# Values estimated by a neural network for possibly hypothetical materials (not calculations)

1. AlRbAs$_4$ (Pnma): ML-DFT (r2SCAN) electronic dielectric permittivity ε$_{el}$ (r2SCAN meta-GGA) 8.5
2. WSm$_6$O$_{12}$ (R-3): ML-DFT (r2SCAN) optical dielectric constant 4.33
3. MgBa$_2$H$_6$ (Fm-3m): ML-DFT (r2SCAN) optical dielectric constant 3.99
4. MgCaSe$_2$ (R3m): ML-PBEsol+U, on the structure from r2SCAN optical dielectric constant 5.40
5. Gd2Mn2O3Se2 (P-3m1): ML-r2SCAN and PBEsol+U optical dielectric constant 7.09
6. Fe$_3$Li$_2$SbO$_8$ (P4$_3$32): ML-DFT (r2SCAN) electronic dielectric permittivity ε$_{el}$ (r2SCAN meta-GGA) 4.59
7. WCoBaO$_6$ (Pmn2$_1$): ML-hybrid DFT (HSE06) optical dielectric constant 4.93
8. GeSe$_5$ (Pbcn): ML-r2SCAN and r2SCAN+rVV10 optical dielectric constant 7.73
9. Hg$_2$AgSbS$_4$ (C2/m): ML-DFT (r2SCAN) electronic dielectric permittivity ε$_{el}$ (r2SCAN meta-GGA) 10.2
10. Mn$_4$Ca$_3$BaO$_8$ (I-4): ML-hybrid DFT (HSE06) optical dielectric constant 3.88
11. PbSn$_2$Cs$_3$Cl$_3$O$_{18}$ (P2$_1$): ML-hybrid DFT (HSE06) optical dielectric constant 2.62
12. MgCa$_3$B$_2$H$_{14}$ (C2/m): ML-hybrid DFT (HSE06) optical dielectric constant 3.32
13. Ra3Ca3Se2S2O2 (C2): ML-hybrid DFT (HSE06) optical dielectric constant 4.46
14. Ti3Tl4SiO10 (Pnma): ML-DFT (r2SCAN) electronic dielectric permittivity ε$_{el}$ (r2SCAN meta-GGA) 4.70
15. AlZn$_2$KS$_4$ (I-42m): ML-DFT (r2SCAN) optical dielectric constant 4.57
16. K2Cu2TeO6 (C2/m): ML-hybrid DFT (HSE06) optical dielectric constant 3.26
17. lithium aluminum disulfide (R-3m): ML-DFT (r2SCAN) optical dielectric constant 5.21
18. CdLaRbS$_3$ (Cmcm): ML-r2SCAN and r2SCAN+rVV10 optical dielectric constant 4.42
19. Mn1 O1 Se6 Y4 (P6$_3$mc): ML-r2SCAN and PBEsol+U optical dielectric constant 8.8
20. lithium hexafluoroniobate (R-3): ML-r2SCAN+U and HSE06 optical dielectric constant 2.13
21. Be$_2$Ba$_3$O$_2$N$_2$ (R-3m): ML-hybrid DFT (HSE06) optical dielectric constant 4.15
22. MgAl2Te2Se2S3 (C2/c): ML-DFT (r2SCAN) electronic dielectric permittivity ε$_{el}$ (r2SCAN meta-GGA) 7.68
23. NbCsO$_2$F$_2$ (Amm2): ML-DFT (r2SCAN) optical dielectric constant 3.23
24. AuBiPb$_2$SrS$_5$ (Cm): ML-r2SCAN and PBEsol+U optical dielectric constant 11.0
25. Rb2GeAs2 (Ibam): ML-r2SCAN and r2SCAN+rVV10 optical dielectric constant 5.83
26. TiSi$_2$SnO$_8$ (P2): ML-DFT (r2SCAN) optical dielectric constant 3.88
27. Ge$_2$SiTe$_4$ (P2$_1$/c): ML-hybrid DFT (HSE06) optical dielectric constant 11.0
28. BaVBr3 (Pm-3m): ML-r2SCAN+U and HSE06 optical dielectric constant 3.94
29. MnK$_2$H$_9$ (P-62m): ML-DFT (r2SCAN) optical dielectric constant 2.69
30. Cu$_3$MnRa$_3$O$_8$ (P-1): ML-hybrid DFT (HSE06) optical dielectric constant 4.46
31. AlAgOS (P2$_1$/c): ML-hybrid DFT (HSE06) optical dielectric constant 4.35
32. CuSi$_4$P$_3$Pd$_2$C$_2$ (I-42d): ML-DFT (r2SCAN) electronic dielectric permittivity ε$_{el}$ (r2SCAN meta-GGA) 17.6